Surrogate-model predictions for known or invented materials (not first-principles results)

antifluorite-structured Na2O(111) covered by CoAl(110) was studied in ML-r²SCAN+rVV10 (remark: this method failed a lab check), where its work of separation equals 0.55 J/m².